Estimated by a model fitted to DFT

## monoclinic HfO2 in P2_1/c, monoclinic, N on the O site next to I on the O site (N(O)–I(O))
ML-HSE06 hybrid DFT results
remark: shallow levels aren't counted
(7+/6+) level relative to the valence band maximum: 0.17 eV